Mn$_2$VC$_2$ in C2/c, No. 15 | ML-r²SCAN | lowest plasmon: 13.8 eV